Machine-learning estimates, not calculations

At the ML-estimated r2SCAN+rVV10 level, Pnma SrCaSi (100)/R$\bar{3}$c FeBO$_3$ (10$\bar{1}$1) shows a W$_{sep}$ of 2.22 J m⁻².
At the ML-estimated r2SCAN+rVV10 level, Fm$\bar{3}$m Ir (110)/Pnma LaAsTe (001) (remark: this method failed a lab check: work of separation) shows a W$_{sep}$ of 2.67 J m⁻².